## GeNb3Se6 (space group P63/mcm), (0001) surface
ML-r²SCAN results
surface formation energy: 0.2 J/m^2

## In1 N2 Th3 (space group P6₃/mmc), (101̄2) slab
ML-r²SCAN results
surface formation energy: 1.1 J/m^2

## MnAl (space group Pm-3m), (100) surface
ML-r²SCAN results
surface formation energy: 1.9 J/m^2

## Sc1 Se1 (space group Fm3̄m), (111) slab
ML-r²SCAN results
surface formation energy: 0.9 J/m^2